Estimates, from a fitted model

Columns: ML-estimated polycrystalline bulk modulus [GPa]; ML-estimated volume per atom [Å³]
ZnGeO3: 195 10.09
Al4P6O21: 43.6 12.69
Ni2K6O5: 36.2 19.75
Bi1.3Sb0.7Te3: 37.2 33.0
Co2YbGe2: 116 15.80
Ca0.92Ni4Sb4.66Sn7.34: 84 22.2
Al4Ag6Pd3Se6O30: 48.5 13.78
Pt3W (I4/mmm, No. 139): 290 14.91